A machine-learned model estimated all of the following values to approximate the stated functional; they are not calculations or measurements. Some random noise has been added.

What does ML-estimated r2SCAN+rVV10 give for the relaxed adhesion energy (work per area to split the interface, minimized over which surface keeps the impurity) of Au(111)/rutile-type RuO2(110) with an amount of Mn equivalent to 3/4 ML between film and substrate (remark: this method has passed no lab check, and failed one on pairs that react)? about 2.2 J/m2.
The entry for Cd(0001) in contact with zinc blende-type SiC(110) across an interface containing Mn at 5.0 atoms per nm² (remark: not checked against measurements) records the ML-estimated r2SCAN impurity-modified work of separation as about 1.72 J/m2.
Applied to an interstitial Pt atom and interstitial Pt side by side in α-Al2O3, ML-estimated HSE06 gives the neutral-pair binding energy as 2.8 eV.
For the Al interstitial immediately neighbouring Si substituting for As in In0.5Ga0.5As, with In and Ga in alternate (001) planes (the real alloy is mostly random), ML-estimated HSE06 gives the neutral complex binding energy as 0.9 eV.
Based on ML-estimated HSE06, the defect-pair binding energy for Se occupying one S site as a nearest neighbour of Y substituting for Mo in monolayer MoS2 (remark: all defects neutral) is estimated at 0.7 eV.
ML-estimated HSE06 | the first-neighbour pair formed by a single Ca atom replacing Si and the P_Si substitutional defect in ZrSiO4 (I41/amd) | neutral-state binding energy | 5.63 eV
According to ML-estimated r2SCAN+rVV10, the work of separation after relaxation for an interface holding a sheet density of 9.2e14 C atoms per cm² between Os(0001) and YF3(001) (β-YF3 structure) (remark: this method failed a lab check: a work of adhesion's change between two substrates) equals 0.6 J/m².
We report the ML-estimated r2SCAN interfacial dopant segregation energy for amorphous Y2Zr2O7 on Si3Ge(001) with a single C atom replacing Si at the interface (remark: an idealized interface; a learned potential made the glass) as -0.93 eV.
Next is one As atom in place of a host O atom in the first coordination shell of Ca on the Al sublattice in θ-Al2O3, where ML-estimated HSE06 puts the binding energy (energy released when two neutral defects form a neutral pair) at 1.2 eV.
For reference, the ML-estimated r2SCAN segregation energy (energy change on moving the dopant from inside the semiconductor to its most stable interface site) for the F_i defect placed at the PtGe (MnP type)-on-Si(001) interface (remark: an idealized interface) is about -1.26 eV.
The ML-estimated r2SCAN number for the interfacial segregation energy of the As-on-Si substitution at the buried interface of Gd-covered SiGe(001) (remark: an idealized interface) is -3.31 eV.
